Within ML-DFT-r2SCAN, RbBaNpO4 in I4mm is found to have a maximum longitudinal piezoelectric coefficient d_33* of 8.9 pC/N.
Ba2ZnAsP in Pnn2 was studied in ML-r²SCAN+rVV10 and r²SCAN, where its maximum longitudinal piezoelectric coefficient d_33* equals 13.6 pC/N.